Surrogate-model predictions

monoclinic HfO2, vanadium in an interstitial position adjacent to tantalum substituting for hafnium by surrogate HSE06 (remark: shallow levels aren't counted) => donor level (+/0) above Ev 4.23 eV